Please note that all values here are machine-learned estimates of the indicated method's results, not actual calculations or measurements. Some random noise has been added.

What does ML-HSE06 give for the pair binding energy (energy of the isolated neutral defects minus that of the neutral pair) of the Au_i defect as a nearest neighbour of Re occupying one Ti site in rutile TiO2? about 0.3 eV.
System: the Co interstitial as a nearest neighbour of a substitutional Pd atom in Si; functional: ML-HSE06; association energy (energy released on pairing, with all species neutral): about 1.74 eV.
The short answer is that the ML-r2SCAN+rVV10 relaxed work of adhesion for Rh(111)/delafossite-type PtCoO2(11-20) with 6.9 Cl atoms per square nanometre between film and substrate (remark: this method has passed no lab check, and failed one on pairs that react) is 1.19 J/m2.
If you need the segregation energy (energy change on moving the dopant from inside the semiconductor to its most stable interface site) for ZrC on Si(110) with a single Be atom replacing Si at the interface (remark: an idealized interface), ML-r2SCAN gives -2.5 eV.
Property: defect-pair binding energy; system: the C_S substitutional defect in the first coordination shell of Cr at an interstitial site in zinc-blende ZnS (remark: all defects neutral); ML-HSE06 value: 5.0 eV.
System: the Al(111)/HfO2(101) (tetragonal zirconia structure) stack with 6.7e14 Al atoms per square centimetre between the layers (remark: this method failed a lab check: a work of adhesion's change between two substrates); functional: ML-r2SCAN+rVV10; work of separation after relaxation: 1.3 J/m2.
For Ti at an interstitial site at the interface that Si(111) forms with LaGe (remark: an idealized interface), ML-r2SCAN gives the bulk-to-interface segregation energy as -0.8 eV.
According to ML-HSE06, the defect-pair binding energy for a defect pair in Ge (Fd-3m) with the Al_Ge substitutional defect next to interstitial Cl (remark: all defects neutral) equals about 0.78 eV.
For the incremental binding energy (separate cluster and interstitial minus the combined complex, all neutral) of the defect in Ge made by adding Fe at an interstitial site to a single Sb2V defect, ML-HSE06 yields 3.0 eV.
For a film of Pb(001) on ζ-Fe2N-type Mo2C(111) with 4.1e14 B atoms per square centimetre at the interface (remark: not checked against measurements), the work of separation expected from ML-r2SCAN is 1.3 J/m².
For the interface between Ba(110) and N-ended Ti3AlN(001) (antiperovskite structure) containing Mn impurities at 1.3e15 cm⁻² (remark: not checked against measurements), we find the ML-r2SCAN relaxed work of separation (cost per unit area of detaching the film, with the impurity on the more favourable face) to be 2.2 J/m².
Turning to one Pd atom in an interstitial position at the boundary between SiGe(001) and a film of ZrGe2 (remark: an idealized interface), the ML-r2SCAN energy of segregation (dopant at the optimal interface site minus dopant in the semiconductor) amounts to -1.85 eV.
